Estimated by a model fitted to DFT

## lanthanum fluoride selenide (0001)/rhombohedral gallium oxide (0001)
ML-predicted r2SCAN+rVV10 results
work of separation: 1.56 J m-2